Properties predicted by machine learning for known or invented materials (not calculations).

ML-HSE06 + SOC run on Ga0.875In0.125As/Ga0.5Al0.5P interface on a (001) In0.3125Al0.6875P substrate (remark: this method failed a lab check) finished: valence band lineup (first layer measured from the second layer) = 0.79 eV